Ge2LaP [I-42d] / ML-r2SCAN / largest electromechanical coupling k_t² 0.42 %
Ca2AcLu3Pa3AlO17 [Ama2] / ML-r2SCAN / largest electromechanical coupling k_t² 0.52 %
Fe5P6N3O29 [Pna21] / ML-r²SCAN+U and HSE06 / largest electromechanical coupling k_t² 0.35 %
orthorhombic BaCaPt2O6 [Pmc21] / ML-r2SCAN / largest electromechanical coupling k_t² 0.91 %
Cd2OS [Cmc21] / ML-r2SCAN / largest electromechanical coupling k_t² 18.00 %
rhombohedral Bi2CuFeO6 [R3] / ML-r²SCAN+U and HSE06 / largest electromechanical coupling k_t² 20.33 %
orthorhombic GeS [Pmn21] / ML-r²SCAN+rVV10 and r²SCAN / largest electromechanical coupling k_t² 5.97 %
hexagonal BaMg2Y6O12 [P-6] / ML-r2SCAN / largest electromechanical coupling k_t² 0.12 %
La2In2GeS8 [Cmc21] / ML-r2SCAN / largest electromechanical coupling k_t² 4.16 %
tetragonal Al3InSb2P2 [P-4m2] / ML-r2SCAN / largest electromechanical coupling k_t² 0.06 %
cubic C3H3CdLiO6 [P213] / ML-r²SCAN+U+rVV10 and HSE06 / largest electromechanical coupling k_t² 1.10 %
monoclinic CdIn4Ag4Hg3Se12 [C2] / ML-r²SCAN+rVV10 and r²SCAN / largest electromechanical coupling k_t² 1.00 %
rhombohedral FeTa3(AsO4)6 [R3] / ML-r²SCAN+U and HSE06 / largest electromechanical coupling k_t² 0.17 %
Ba4SbAsO [P-42m] / ML-r²SCAN+rVV10 and r²SCAN / largest electromechanical coupling k_t² 0.63 %
BaPtIrO6 [P312] / ML-r²SCAN and HSE06 / largest electromechanical coupling k_t² 0.16 %
tetragonal GaTaMoO6 [P42nm] / ML-r²SCAN+U and HSE06 / largest electromechanical coupling k_t² 0.07 %